Estimates from a network trained on simulations for known or invented materials (not first-principles results).

We ran ML-DFT (r2SCAN) on AuPt5(100) in #12 and found that its work function is 5.54 eV. When the (010) surface of Mg3ZrAu2 in Pmc21 is calculated with ML-DFT (r2SCAN), the work function is 3.56 eV. When the (0001) surface of Y4C2Se in R-3m is calculated with ML-DFT (r2SCAN), the work function is 4.03 eV. We ran ML-DFT (r2SCAN) on ScTaAl2(103) in #123 and found that its work function is 3.91 eV. When Zr3ZnO(130) in #63 is calculated with ML-DFT (r2SCAN), the work function is 3.71 eV. We ran ML-DFT (r2SCAN) on ZrTi2N(20-21) in #194 and found that its work function is 3.76 eV. When InRu(101) in #129 is calculated with ML-r2SCAN+rVV10, the work function is 4.38 eV. We ran ML-r2SCAN+rVV10 on the (010) surface of Sc5ZnIr3 in Cm and found that its work function is 3.67 eV. When AlZnGa3Ag3(100) in #59 is calculated with ML-DFT (r2SCAN), the work function is 4.41 eV. We ran ML-DFT (r2SCAN) on TiAuIn(10-10) in #194 and found that its work function is 4.68 eV. We ran ML-DFT (r2SCAN) on La2Ru2In3(111) in #2 and found that its work function is 3.41 eV. When CaPt(111) in #221 is calculated with ML-DFT (r2SCAN), the work function is 3.12 eV.